Learned estimates of DFT results for real and hypothetical materials (not calculations):

When V3AlB8 (vanadium aluminum boride) in P-6m2 is calculated with ML-DFT (r2SCAN), the predicted band gap is 0.00 eV.